Machine-learning estimates for known or invented materials (not first-principles results):

ML-r²SCAN run on amorphous Sc47Ga37Y16 oxynitride with 36% N (remark: a learned potential made the glass) finished: ΔEf = -2.35 eV atom⁻¹
ML-HSE06 run on amorphous 69.4SiO2·17.6Al2O3·12.9TiO2 (remark: a learned potential made the glass) finished: estimated band gap including tail states = 4.53 eV
ML-r²SCAN with HSE06 band edges run on Ni4B3/gallium nitride (10-10) metal-semiconductor junction (remark: this method failed a lab check) finished: Schottky barrier height for electrons = 0.87 eV
ML-r²SCAN run on monoclinic Ca3LiN4Ta (space group C2/m) finished: estimated band-gap energy = 2.57 eV